# Properties predicted by machine learning (not first-principles results)

ML-r2SCAN gives RbCaLaH6 [P3] an electron mass (along c) of 1.3 m_e.
ML-r2SCAN+rVV10 predicts that Sr2ZnSbP [P21/m, #11] has an electron mass (along c) of 1.5 m_e.